Neural-network predictions for possibly hypothetical materials (not calculations).

compound; symmetry; method; result
cubic Fe-In compound Fe3In; Fm-3m, no. 225; ML-DFT-r2SCAN; abs((N_↑ − N_↓)/(N_↑ + N_↓)) at E_F 57.2 %
TiAl7; Fm-3m; ML-DFT-r2SCAN; E 89 GPa
monoclinic NaHP2O6; C2/c, no. 15; ML-r2SCAN+rVV10 shifted to the HSE06 gap; predicted absorption onset relative to the band gap 0.582 eV
monoclinic C6H2O2Cl4; P21/c, no. 14; ML-r2SCAN+SOC; k-linear spin-splitting coefficient of the valence band 0.0000 eV Å